Surrogate-model predictions

## ferroelectric orthorhombic hafnium(IV) oxide, (Mg_Hf + Lu_Hf) complex
ML-predicted HSE06 results
binding energy of the complex (energy released on pairing) for (Lu_Hf–Mg_Hf) (q = +1) formed from Lu_Hf (q = 0) + Mg_Hf (q = +1): 0.91 eV